La2O3(0001) (A-type sesquioxide type)–Pb(001) interface by ML-r2SCAN+rVV10 (remark: this method failed a lab check) → interfacial work of separation 0.41 J/m^2
Na(110) on MgF2(110) (rutile structure) by ML-r2SCAN+rVV10 (remark: this method failed a lab check) → interfacial work of separation 0.48 J/m^2
Nb2O5(111) (B-type pentoxide type)–Ag(111) interface by ML-r2SCAN+rVV10 (remark: this method failed a lab check) → interfacial work of separation 0.65 J/m^2
RuO2(110) (rutile type)–AgMg(110) interface by ML-r2SCAN+rVV10 (remark: this method failed a lab check) → interfacial work of separation 2.56 J/m^2
B-terminated NbB2(0001) (aluminium diboride type)–Ba(110) interface by ML-r2SCAN+rVV10 (remark: this method failed a lab check) → interfacial work of separation 2.78 J/m^2
CaMoO4(112) (scheelite type)–Ni(001) interface by ML-r2SCAN+rVV10 (remark: this method failed a lab check) → interfacial work of separation 1.15 J/m^2
GeO2(0001) (quartz structure)–Ta(110) interface by ML-r2SCAN+rVV10 (remark: this method failed a lab check) → interfacial work of separation 3.06 J/m^2
Sn-terminated CaSnO3(010) (orthorhombic perovskite type)–Mo(110) interface by ML-r2SCAN+rVV10 (remark: this method failed a lab check) → interfacial work of separation 3.14 J/m^2
LiYF4(112) (scheelite type)–Os(0001) interface by ML-r2SCAN+rVV10 (remark: this method failed a lab check) → interfacial work of separation 0.59 J/m^2
Pt-terminated PtCoO2(0001) (delafossite type)–NiAl(110) interface by ML-r2SCAN+rVV10 (remark: this method failed a lab check) → interfacial work of separation 5.45 J/m^2
CaZrO3(001) (orthorhombic perovskite type)–Pd(001) interface by ML-r2SCAN+rVV10 (remark: this method failed a lab check) → interfacial work of separation 1.42 J/m^2
SrHfO3(001) (orthorhombic perovskite type)–W(110) interface by ML-r2SCAN+rVV10 (remark: this method failed a lab check) → interfacial work of separation 2.01 J/m^2
ZnTiO3(0001) (ilmenite type)–Os(0001) interface by ML-r2SCAN+rVV10 (remark: this method failed a lab check) → interfacial work of separation 1.20 J/m^2
AlPO4(10−12) (berlinite type)–Ba(110) interface by ML-r2SCAN+rVV10 (remark: this method failed a lab check) → interfacial work of separation 1.20 J/m^2
Os(0001) on NbSi2(11−21) (C40 structure) by ML-r2SCAN+rVV10 (remark: this method failed a lab check) → interfacial work of separation 4.76 J/m^2
TeO2(101) (paratellurite type)–Bi(0001) interface by ML-r2SCAN+rVV10 (remark: this method failed a lab check) → interfacial work of separation 0.28 J/m^2
Li2O(111) (antifluorite type)–Sb(0001) interface by ML-r2SCAN+rVV10 (remark: this method failed a lab check) → interfacial work of separation 0.28 J/m^2
Zn(0001) on BeO(10−10) (wurtzite structure) by ML-r2SCAN+rVV10 (remark: this method failed a lab check) → interfacial work of separation 0.42 J/m^2
Ti-terminated Ti3AlC2(0001) (312 MAX type)–Ir(111) interface by ML-r2SCAN+rVV10 (remark: this method failed a lab check) → interfacial work of separation 6.26 J/m^2
Ti-terminated Ti2AlN(0001) (211 MAX type)–Ir(001) interface by ML-r2SCAN+rVV10 (remark: this method failed a lab check) → interfacial work of separation 6.59 J/m^2
ZnWO4(010) (wolframite type)–Cu3Au(111) interface by ML-r2SCAN+rVV10 (remark: this method failed a lab check) → interfacial work of separation 0.76 J/m^2
MgF2(110) (rutile type)–Zr(0001) interface by ML-r2SCAN+rVV10 (remark: this method failed a lab check) → interfacial work of separation 1.01 J/m^2
Ta-terminated Ta2N(10−11) (ε-Fe2N type)–CuPd(110) interface by ML-r2SCAN+rVV10 (remark: this method failed a lab check) → interfacial work of separation 4.59 J/m^2
Sn(100) on N-ended Ta2N(−12−11) (ε-Fe2N structure) by ML-r2SCAN+rVV10 (remark: this method failed a lab check) → interfacial work of separation 1.91 J/m^2